LiMn2InS4 in I-4, (103) surface plane; ML-r²SCAN+rVV10; surface energy per unit area 0.8 J m⁻²